Estimated by a model fitted to DFT

According to surrogate HSE, the Cuᵢ–Si_O pair in m-hafnium oxide (remark: shallow levels aren't counted) has a (-/3-) CTL above the VBM of 5.3 eV.